Properties predicted by machine learning for possibly hypothetical materials (not calculations):

We ran ML-r²SCAN on indium zirconium sulfide (InZr3S6) (space group Cmm2) and found that its bulk modulus is 31.1 GPa. When the GaAs/Ga0.75Al0.25As heterojunction grown on AlAs(001) is calculated with ML-HSE06+SOC (remark: this method failed a lab check), the electron barrier from the first layer into the second is 0.17 eV. When amorphous 49.6B2O3–17.1P2O5–29.1SiO2–4.3Al2O3 (mol%) is calculated with ML-r2SCAN+rVV10 (remark: a learned potential made the glass), the Young's modulus is 40.7 GPa. When a-Ge36Sb20Mg26S18 is calculated with ML-r2SCAN+rVV10 (remark: a learned potential made the glass), the Young's modulus is 57 GPa. When NaSi2N3 (space group Cmc21) is calculated with ML-r2SCAN+rVV10, the mean electron effective mass is 0.48 m_e. When Tl2Sb2Te (space group R-3m) is calculated with ML-r2SCAN+rVV10, the shear modulus is 14.7 GPa. We ran ML-r2SCAN with HSE06 band edges on the interface between Mo3Si and c-BN(110) (remark: this method failed a lab check) and found that its electron barrier is 2.99 eV. When La2Au4Sn3Ge (space group P-4m2) is calculated with ML-HSE, the estimated band gap is 0.00 eV. When sodium thallium chloride (NaTlCl3) (space group R3) is calculated with ML-r2SCAN+rVV10, the hole mass is 4.3 m_e. We ran ML-GGA-PBEsol on palladium rhenium carbide (PdReC2) (space group P63/mmc) and found that its bulk modulus is 317 GPa. When an amorphous SiO2/HfO2 stack with an oxide layer whose cations are 75% gadolinium and 25% ytterbium is calculated with ML-r²SCAN (remark: a learned potential made the glass; this method failed a lab check; the HfO2 is largely crystalline), the threshold shift is -0.418 V. When a-Si56N44 (mass density 2.981 g cm⁻³) is calculated with ML-r2SCAN+rVV10 (remark: a learned potential made the glass), the Young's modulus is 224 GPa.